triclinic CsMg4B3N6 (P-1), (10-1) slab, from the bulk band edges | ML-r²SCAN | VBM depth below vacuum: 3.6 eV